Neural-network predictions for known or invented materials (not simulated directly):

[ML-r2SCAN with HSE06 band edges] Mg2Cu/AlN(000-1) (remark: this method failed a lab check): Schottky barrier to the conduction band = 2.01 eV
[ML-r2SCAN with HSE06 band edges] Pd3B/ZnSe(001) (remark: this method failed a lab check): Schottky barrier to the conduction band = 1.15 eV
[ML-r2SCAN with HSE06 band edges] ScNi2/Si(001) (remark: this method failed a lab check): Schottky barrier to the conduction band = 0.31 eV
[ML-r2SCAN with HSE06 band edges] Pt/O-terminated diamond(110) (remark: this method failed a lab check): Schottky barrier to the conduction band = 2.82 eV
[ML-r2SCAN with HSE06 band edges] PtSn/Si(111), with interfacial Au (remark: this method failed a lab check): Schottky barrier to the conduction band = 0.72 eV
[ML-r2SCAN with HSE06 band edges] WIr/SiGe(001) (remark: this method failed a lab check): Schottky barrier to the conduction band = 0.75 eV
[ML-r2SCAN with HSE06 band edges] WC on GaN(10-10) (remark: this method failed a lab check): Schottky barrier to the conduction band = 0.90 eV
[ML-r2SCAN with HSE06 band edges] TaPt3/Cd2SeTe(001) (remark: this method failed a lab check): Schottky barrier to the conduction band = 0.20 eV